Neural-network predictions for possibly hypothetical materials (not calculations)

With ML-r2SCAN+U, we obtain for Mn2MoReO6 (R3) a largest atomic moment of 4 μB. With ML-r2SCAN, we obtain for YSc2Se4 (P2/m) an interband ε2 (2 eV) of 1.0.